Machine-learning estimates, not calculations

When Te on O moving with a neighbouring V_O in the +2 charge state in rhombohedral LiTaO3 is calculated with estimated r2SCAN, the kinetic barrier to long-range diffusion is 2.74 eV.
When diffusing Mn interstitials in charge state 0 in Ga2O3 (β-phase) is calculated with ML-r2SCAN, the energy barrier for diffusion (excluding formation) is 0.07 eV.
When Hf migration by the interstitial mechanism in SnO (space group P4/nmm) (tetragonal, charge +4) is calculated with ML-r2SCAN, the long-range migration barrier is 1.24 eV.
When As_i in charge state -1 in ZrO2 (space group P42/nmc) (tetragonal) is calculated with ML-estimated r2SCAN, the energy barrier for diffusion (excluding formation) is 0.88 eV.
When the +2 state of Au in interstitial configuration in monoclinic HfO2 is calculated with surrogate HSE06, the migration barrier is 3.37 eV.
We ran surrogate HSE06 on interstitial Fe in charge state +3 in SnO2 (rutile) and found that its activation energy for migration is 0.74 eV.
When the I_Cu–V_Cu complex in Cu (space group Fm-3m) (fcc) is calculated with ML-r2SCAN, the energy barrier for diffusion (excluding formation) is 0.97 eV.
When Se interstitial carrying total charge -2 in C (diamond-cubic) is calculated with ML-predicted r2SCAN, the kinetic barrier to long-range diffusion is 5.03 eV.